Task: estimate the ML-r2SCAN+rVV10 result for the Ge–Te antisite pair in Be3GeAs2Te2 (Cmcm) (charge: 0).
Answer: energy to exchange two nearby atoms 2.20 eV

Q: What does ML-r2SCAN give for BiAs3Se6 (P2_1/m)?
A: The electronic permittivity by r2SCAN is 16.0.

Task: estimate the ML-r2SCAN result for SnAuSrF7 (Pbcm).
Answer: bulk modulus 47.1 GPa

Task: estimate the ML-r2SCAN result for Sn2Sc3GdBaO11 (P2_1).
Answer: mean electron mass 0.81 m_e

Task: estimate the ML-r2SCAN result for crystalline Mo3Nb on amorphous Al2O3 (remark: a learned potential made the glass; this method failed a lab check).
Answer: effective work function 4.15 eV

Q: What does ML-r2SCAN give for largely disordered NiZr on ZrO2 (remark: a learned potential made the glass; this method failed a lab check)?
A: The effective work function is 3.64 eV.

Task: estimate the ML-r2SCAN result for AmCo2Li3S6 (C2/m).
Answer: mean electron mass 4.9 m_e

Task: estimate the ML-r2SCAN result for TiCo2Ge(021) (Pnma).
Answer: work function 4.16 eV

Q: What does ML-PBEsol give for In2Ti5Hf(001) (I4/mmm)?
A: The work function is 4.00 eV.

Q: What does ML-r2SCAN give for SnPt3Ti2LuGeAs (C222_1)?
A: The shear modulus is 60 GPa.

Task: estimate the ML-r2SCAN+rVV10 result for R-3m RbNdS2(0001) on P3121 Se(10-10) (remark: this method failed a lab check).
Answer: work of separation 0.27 J/m²

Q: What does ML-QSGW give for Pr3DyO6 (R-3) (remark: 4f levels left out)?
A: The predicted band gap is 7.27 eV.

Task: estimate the ML-PBEsol result for AuPt2Sn3Co6 (Fm-3m).
Answer: phonon-limited resistivity at 300 K 19.7 μΩ cm

Q: What does ML-G0W0 with spin-orbit coupling give for Pb2SeO (R-3m)?
A: The predicted band gap is 0.76 eV.

Task: estimate the ML-HSE06 result for In3Ge2As5 (P63mc).
Answer: predicted band gap 0.28 eV

Task: estimate the ML-HSE06 result for RuSr6Ba2I3O20 (P-42c).
Answer: predicted band gap 2.54 eV

Q: What does ML-r2SCAN+rVV10 with HSE06 band edges give for Hf2N2S(0001) contacted by Ni(110) (remark: this method failed a lab check)?
A: The electron barrier is 0.24 eV.

Q: What does ML-r2SCAN give for Au4YCaSr2 (C2/m)?
A: The shear modulus is 20.4 GPa.

Task: estimate the ML-r2SCAN and r2SCAN+rVV10 result for La2GeI2 (P-3m1).
Answer: electronic permittivity 10.7

Q: What does ML-HSE06 give for a-Ga8Ge19As33S40 (remark: a learned potential made the glass)?
A: The predicted gap without tail states is 2.08 eV.

Task: estimate the ML-r2SCAN+rVV10 result for Pnma BiF3(100) on Fm-3m Fe3Si(100) (remark: this method failed a lab check).
Answer: work of separation 1.61 J/m²

Task: estimate the ML-HSE06 + SOC result for the interface of GaAs with AlAs0.625P0.0625Sb0.3125 on a (110) GaAs substrate (remark: this method failed a lab check).
Answer: hole barrier from the first layer into the second -0.05 eV

Q: What does ML-r2SCAN give for the (10-12) surface plane of molybdenum digermanide (MoGe2) (P6_3/mmc)?
A: The surface energy is 1.47 J/m2.

Q: What does ML-r2SCAN give for InNiCu2(001) (P4mm)?
A: The work function is 4.15 eV.